monoclinic Ac₂CaNiO₆ (No. 14)
functional: ML-r²SCAN
distance to the next conduction band of its spin: 0.0 eV

orthorhombic TeMoS₃O₃ (No. 60)
functional: ML-r²SCAN
vibrational free energy (50 K): 57 meV/atom